Calculated results with some random noise added

In migration by the interstitial mechanism in C [Fd-3m] (diamond-cubic, charge +1) was studied in approximate r2SCAN (remark: In r2SCAN a form with the displaced host atom further from the guest, or the host further rearranged, lies up to 0.6 eV below the lowest compact form; At the highest saddle the closed shell isn't the lowest electronic state; If the spin changes on the way, to 2 unpaired electrons, the barrier in r2SCAN could be as low as 4.68 eV; If the spin changes on the way, to 2 unpaired electrons, the barrier in HSE06 could be as low as 4.81 eV), where its three-dimensional migration energy equals 5.12 eV.